| Formula | Symmetry | Method | Smallest eigenvalue of the unscreened plasma frequency tensor [eV] |
|---|---|---|---|
| InMg3S2Sc2 | #155 | ML-r²SCAN | 1.9 |
| AlCa2Co4Zn2 | #187 | ML-r²SCAN | 2.5 |
| Ag4GaLa2Sb3 | #2 | ML-r²SCAN | 1.5 |
| CoIn3Sc8 | #186 | ML-r²SCAN | 0.7 |
| Ti2Bi2Ca | Fd-3m | ML-r²SCAN | 1.1 |
| La4NiAg3 | P4/mmm | ML-r²SCAN | 4.2 |
| IrLa2Sn3 | #8 | ML-r²SCAN | 2.2 |
| ScTiAl | Pnma | ML-r²SCAN | 1.5 |
| CuIrTi2 | #11 | ML-r²SCAN | 2.4 |
| B2Hf2Mn | #71 | ML-r²SCAN | 2.6 |
| In6MgZn5 | #71 | ML-r²SCAN | 8.4 |
| Mg5Re28Si14Th7Y4 | #143 | ML-r²SCAN | 1.2 |
| Hf2ScZn9 | #166 | ML-r²SCAN | 4.1 |
| Au7Ca | #139 | ML-r²SCAN | 5.4 |
| Co3Pt12W | #8 | ML-r²SCAN | 2.6 |
| GaGe3NbPd3W | #186 | ML-r²SCAN | 2.1 |